Output of a DFT surrogate for possibly hypothetical materials.

With ML-DFT (r2SCAN), we obtain for Mg10ZnIn6 (space group P-31m) a ΔE_f of -0.08 eV atom⁻¹. With ML-r2SCAN+rVV10, we obtain for rhombohedral LiPbCl3 (space group No. 161) an average electron effective mass of 0.98 m0. Calculations on AlAs0.375P0.625/In0.6875Al0.3125P on GaAs(001) with ML-HSE06+SOC (remark: this method failed a lab check) yield a CBO (second layer relative to the first layer) of 0.43 eV. Calculations on B4Ir3Pt4Rh3 (space group P-6) with ML-DFT (r2SCAN) yield a shear modulus of 68 GPa. With ML-r2SCAN+rVV10, we obtain for amorphous Ge18Ag7Se53Te22 (remark: a learned potential made the glass) an elastic modulus of 19.5 GPa. With ML-DFT (r2SCAN), we obtain for La2Au3CrGe4 (space group P-4m2) a plasma energy of 3.12 eV. Calculations on a substitutional C impurity at the O site (C_{O}) in tetragonal Ba3Y2O6 (space group No. 139) with ML-hybrid DFT (HSE06) (remark: further charges may be stable) yield a (0/-) level relative to the valence band maximum of 2.61 eV. Calculations on amorphous La49Se47Sc4 oxynitride with 13% N with ML-hybrid DFT (HSE06) (remark: a learned potential made the glass) yield an estimated energy gap including band tails of 4.07 eV. Calculations on amorphous Hf0.6Al0.4O1.8 on a 1L WSe2 substrate with ML-r2SCAN with hybrid band edges (remark: a learned potential made the glass; this method failed a lab check) yield a CBO (insulator relative to the semiconductor) of 1.58 eV. With ML-r2SCAN with HSE06's shift, we obtain for amorphous 69.5Al2O3-30.5HfO2 (mol%) (remark: a learned potential made the glass; this method failed a lab check) an estimated E_g (Tauc) of 5.94 eV. Calculations on monoclinic Na10SbIrO8 (space group No. 5) with ML-DFT (r2SCAN) yield an effective hole mass of 21.2 m0. Calculations on the (310) surface of Ca3P (space group P42/n) with ML-DFT (r2SCAN) yield a WF of 2.70 eV.